Estimated by a model fitted to DFT

When Si at a site normally held by O adjacent to substitutional Zr on the Hf site in monoclinic HfO2 in P21/c is calculated with ML-estimated HSE06 (remark: shallow levels aren't counted), the ε(-1/-2) above the valence band maximum is 3.42 eV.